Machine-learning estimates, not calculations

cubic NbO (100) grown on cubic CdS (100); estimated r2SCAN+rVV10 (remark: this method failed a lab check: work of separation); interfacial work of separation: 2.43 J/m^2
orthorhombic HfSi (210) grown on cubic SrO (100); estimated r2SCAN+rVV10 (remark: this method failed a lab check: work of separation); interfacial work of separation: 1.14 J/m^2